crystal & symmetry & theory & formation energy [eV/atom] \\
\hline
Mn$_{20}$W$_{3}$C$_{6}$ & R-3m & ML-r2SCAN & 0.1 \\
Hf$_{4}$Cr$_{3}$Cu$_{2}$Si$_{3}$O$_{24}$ & P1 & ML-r2SCAN & -2.6 \\
Sc$_{4}$PNCl$_{4}$ & P4$_{1}$22 & ML-r²SCAN+rVV10 & -2.2 \\
Rh$_{9}$Pt$_{3}$Sn$_{8}$Y$_{2}$Sr$_{4}$ & P-4m2 & ML-r2SCAN & -0.8 \\
CaRaF$_{4}$ & Cmcm & ML-r2SCAN & -3.9 \\
Tm4Ir3Ni & Im-3m & ML-r2SCAN & -0.9 \\
Tc$_{3}$Nb$_{2}$Y$_{9}$SrO$_{27}$ & P6$_{3}$/mcm & ML-r2SCAN & -3.2 \\
Ti4Pt2C9 & R-3m & ML-r2SCAN & -0.3 \\
CsMoSbO6 & Ima2 & ML-r2SCAN & -2.0 \\
SrCaPdO6 & P-31c & ML-r2SCAN & -1.5 \\
BaCuS$_{2}$O$_{8}$ & P-1 & ML-PBEsol & -1.7 \\
NiV & P4/mmm & ML-r2SCAN & -0.2 \\